{"formula": "amorphous Sb24Si76", "xc": "ML-r2SCAN with HSE06's shift", "remark": "a learned potential made the glass; this method failed a lab check", "predicted optical band gap (Tauc) [eV]": 0.92}